Estimates, from a fitted model

Columns: ML-estimated formation enthalpy [eV/atom]; ML-estimated highest phonon frequency [cm⁻¹]
BiSb0.1125As0.0375: 0.01, 124
CaFeGe2O6: -2.22, 852
HgSn4Rb2I11: -0.77, 141
Sn2Nd2S7: -1.40, 346
Ta7YS19: -1.13, 458
PSb: -0.04, 307
Na2GaBr3Cl2: -1.56, 361
BeK2Br4: -1.77, 470
Rb2SeO3: -1.66, 794
MoFeO3: -1.83, 716
Cs2LiB2: 0.04, 841
W2SrO7: -2.50, 990
AsB3F15N9Te15: -0.88, 1248
Cu3Al2Si3O12: -2.55, 1025
MgPH3O5: -2.09, 3447
Mg5Pd4Ta: -0.52, 302
Sn4.9Ge0.1O10V2 (P-1, no. 2): -1.92, 802
Sc4N3: -1.87, 554
Fe4Sb2O11: -1.66, 771
Ba3SrLi3H11: -0.59, 1152
Sn3Ag16Te12Se: -0.18, 184
Si2O3: -2.74, 1101
Ga9Ru2: -0.30, 296
Yb0.17Sc0.83BO3: -3.37, 1338